These calculated values have been blurred a little, so none is exact

approximate HSE06 gives migration of interstitial ruthenium in HfO2 in Pca21 (polar orthorhombic, charge +2) a migration barrier (along [0 0 1]) of 3.64 eV.